Estimates, from a fitted model

For each compound: ML-estimated Debye temperature [K]; ML-estimated enthalpy of formation ΔH_f [eV/atom]; ML-estimated Young modulus [GPa]; ML-estimated total thermal conductivity [W/(m K)]; ML-estimated volume per atom V₀ [Å³ per atom]
GeSbZr (P4/nmm) 370 -0.72 190 25.9 21
Mg1.4Sn1.6Te 220 -0.46 52 19.3 28
GdRhCu4 290 -0.27 130 30.5 14.8
ZrPdGe2 350 -0.75 170 13.5 17.1
InPt3C 210 -0.18 160 10.5 14.5
SmIrPt 240 -0.9 200 9.6 18.4
Mo0.2S2W0.8 270 -0.9 100 82 17.7
Ba2Nb2Ni(SeO)2 260 -1.9 120 1.76 19.2
Rb6Fe2O5 210 -1.5 32 1.29 22
HfGaC 410 -0.68 240 21.1 14.2
K6Pr2Sb3 160 -0.64 24 0.89 39
LaCa4S8 310 -2.0 67 1.46 23
BaCu2Si2 340 -0.34 120 34.2 19.3
Y0.02La0.98 150 -0.03 35 10.7 37
TiGe1.97In0.03 (Fddd, No. 70) 450 -0.47 200 31.5 16.0
AlS0.02N0.98 940 -1.6 320 88 10.5